{"formula": "orthorhombic ordered W0.5Mo0.5Rh", "sg": "No. 25", "xc": "ML-r²SCAN+U", "magnon bandwidth [meV]": 154}
{"formula": "monoclinic VMn(PO4)2", "sg": "No. 12", "xc": "ML-DFT (r2SCAN)", "magnon bandwidth [meV]": 28}